Q: What does ML-r2SCAN+rVV10 give for Zn2CuAu6F24 (P-1, No. 2) (remark: without LO-TO splitting)?
A: The ω_max(Γ) is 645 cm⁻¹.

Task: estimate the ML-r2SCAN+rVV10 result for KTlGa2Cl8 (R-3) (remark: without LO-TO splitting).
Answer: ω_max(Γ) 373 cm⁻¹

Q: What does ML-r2SCAN+rVV10 give for BiAuO2 (P2_1/m, No. 11) (remark: without LO-TO splitting)?
A: The ω_max(Γ) is 629 cm⁻¹.

Task: estimate the ML-r2SCAN+rVV10 result for Li2CdSnSe4 (Pna21) (remark: without LO-TO splitting).
Answer: ω_max(Γ) 353 cm⁻¹

Q: What does ML-r²SCAN give for Cu3CrSe6 (R-3, No. 148) (remark: without LO-TO splitting)?
A: The ω_max(Γ) is 264 cm⁻¹.

Task: estimate the ML-r²SCAN result for Ra2ZnZr2O7 (C2/c, No. 15) (remark: without LO-TO splitting).
Answer: ω_max(Γ) 736 cm⁻¹

Task: estimate the ML-r2SCAN+rVV10 result for ordered Cu2Te0.5Se3.5W (Pmmn, No. 59) (remark: without LO-TO splitting).
Answer: ω_max(Γ) 307 cm⁻¹

Q: What does ML-r²SCAN give for calcium zirconium sulfide (Pnma, No. 62) (remark: without LO-TO splitting)?
A: The ω_max(Γ) is 390 cm⁻¹.